WLa<sub>3</sub>Se<sub>7</sub> in Pmmn; ML-r²SCAN+U and HSE06; ion-clamped dielectric constant 9
Sr<sub>8</sub>ZnSiSn<sub>6</sub>O<sub>23</sub> in Pm; ML-DFT-r2SCAN; high-frequency dielectric constant ε<sub>∞</sub> (r2SCAN) 3.8
In<sub>2</sub>Lu<sub>2</sub>Ba<sub>3</sub>O<sub>9</sub> in R32; ML-DFT-r2SCAN; ion-clamped dielectric constant 4.1
TaKOCl<sub>4</sub> in P2; ML-DFT-HSE06; ion-clamped dielectric constant 3.1
La<sub>3</sub>BiSe<sub>6</sub> in R-3; ML-DFT-r2SCAN; high-frequency dielectric constant ε<sub>∞</sub> (r2SCAN) 7.2
Mg<sub>3</sub>LaSb<sub>5</sub>Se<sub>6</sub>S<sub>6</sub> in Cm; ML-DFT-HSE06; ion-clamped dielectric constant 9
BaSeF<sub>6</sub> in R-3m; ML-DFT-r2SCAN; high-frequency dielectric constant ε<sub>∞</sub> (r2SCAN) 2.7
TeWO<sub>6</sub> in P2<sub>1</sub>/c; ML-r²SCAN+U; ion-clamped dielectric constant 5.1
Rb<sub>2</sub>S<sub>3</sub> in P-6m2; ML-r²SCAN and r²SCAN+rVV10; ion-clamped dielectric constant 3.4
YbSO<sub>4</sub>F in C2/m; ML-DFT-r2SCAN; ion-clamped dielectric constant 3.0
Y2Be2RuO7 in P-421m; ML-DFT-HSE06; ion-clamped dielectric constant 4.4
Pa2Ti2Sn4O13 in P1; ML-DFT-r2SCAN; high-frequency dielectric constant ε<sub>∞</sub> (r2SCAN) 5.8
Sc<sub>2</sub>Bi<sub>7</sub>Sb<sub>7</sub>Pd<sub>7</sub>O<sub>45</sub> in P-1; ML-r²SCAN+U and PBEsol+U; ion-clamped dielectric constant 7.5
Pb<sub>2</sub>CdMgRb<sub>2</sub>K<sub>2</sub> in C2/m; ML-DFT-HSE06; ion-clamped dielectric constant 10
CH<sub>2</sub>O<sub>2</sub>F<sub>2</sub> in C2/c; ML-DFT-HSE06; ion-clamped dielectric constant 2.0
Mn<sub>3</sub>KO<sub>6</sub> in Cm; ML-DFT-HSE06; ion-clamped dielectric constant 4.7
RhCs<sub>2</sub>F<sub>6</sub> in C222; ML-r²SCAN and HSE06; ion-clamped dielectric constant 2.3
Zn<sub>2</sub>CuCa<sub>2</sub>As<sub>3</sub> in I4<sub>1</sub>/acd; ML-DFT-r2SCAN; ion-clamped dielectric constant 12
W<sub>3</sub>SiSe<sub>4</sub>S<sub>4</sub> in P-6m2; ML-r²SCAN and r²SCAN+rVV10; ion-clamped dielectric constant 11
Ta<sub>2</sub>NiSr<sub>3</sub>O<sub>9</sub> in P6<sub>3</sub>mc; ML-DFT-HSE06; ion-clamped dielectric constant 4.0
Ca2Sn3O8 in C2/m; ML-DFT-r2SCAN; high-frequency dielectric constant ε<sub>∞</sub> (r2SCAN) 3.4
Ga<sub>2</sub>CdO<sub>4</sub> in C2; ML-DFT-r2SCAN; high-frequency dielectric constant ε<sub>∞</sub> (r2SCAN) 3.7
BaKSb<sub>2</sub>AsS<sub>6</sub> in C2; ML-DFT-r2SCAN; high-frequency dielectric constant ε<sub>∞</sub> (r2SCAN) 5.9
Ca<sub>3</sub>CN<sub>3</sub> in P4/mmm; ML-DFT-r2SCAN; ion-clamped dielectric constant 5.6